Note: every value here is a machine-learned estimate of the named method's result; none was calculated or measured. Some random noise has been added.

For α-Ge containing one Mo atom in an interstitial position attached to the vacancy-dopant cluster MgV (remark: all defects neutral), the stepwise interstitial binding energy expected from ML-HSE is 1.86 eV.
In ML-HSE, the total association energy (energy released when the vacancy and all dopants come together, all species neutral) associated with the C3BeV cluster in diamond cubic silicon (No. 227) is about 2.9 eV.
When In(101)/RuB2(210) with S at a dose of 6.8e14 cm^-2 between film and substrate (remark: not checked against measurements) is treated with ML-r²SCAN, the relaxed work of separation (impurity left on the energetically preferred surface) is about 0.4 J m-2.
For the binding energy (neutral pair from neutral constituents, > 0 is attractive) for a Pd_Ge-Al_i pair in Ge, the ML-HSE value is 3.1 eV.
Within ML-r²SCAN, the dopant segregation energy (positive if the dopant prefers the semiconductor interior to every interface site) for substitutional Si at an interface site in the ScAs/Ge(100) stack (remark: an idealized interface) comes to 0.2 eV.
If you need the work of separation after relaxation for W(110) on ScB2(10-11) with 2.4e14 N atoms per square centimetre where the two meet (remark: not checked against measurements), ML-r²SCAN gives 3.50 J m-2.
The ML-r²SCAN+rVV10 functional places the impurity-modified work of separation for Ir(111) on RuO2(110) with 6.4e14 atoms/cm² of F between them (remark: this method has passed no lab check, and failed one on pairs that react) at 1.7 J m-2.
If ML-HSE is used for the Ta(i)-Cl(i) associate in α-tin monoxide (P4/nmm, #129), the resulting binding energy of the complex for neutral pair from neutral constituents (isolated defects minus complex) is 0.8 eV.
[ML-r²SCAN+rVV10] The work of separation (relaxed, with the impurity staying on whichever surface gives the lower energy) for the interface between Ir(001) and ZnO(10-10) containing H at a dose of 4.0e14 cm^-2 (remark: this method failed a lab check: a work of adhesion's change between two substrates) is 1.68 J m-2.
The ML-r²SCAN result for the work of separation after relaxation of an interface holding Cl at 1/4 monolayer coverage between Pd(001) and B-terminated Mo2B(001) (remark: not checked against measurements) is about 1.50 J m-2.
Based on ML-r²SCAN+rVV10, the relaxed film-substrate work of separation for the Ag(111)/Mo-terminated Mo2B(001) boundary decorated with 0.92 ML of S (remark: this method has passed no lab check, and failed one on pairs that react) is estimated at 0.7 J m-2.
For the Se-on-Si substitution at the buried interface of amorphous ScTaO4-covered Si(100) (remark: an idealized interface; a learned potential made the glass), ML-r²SCAN gives the segregation energy (minimum dopant energy over interface sites minus its energy within the semiconductor) as -2.08 eV.
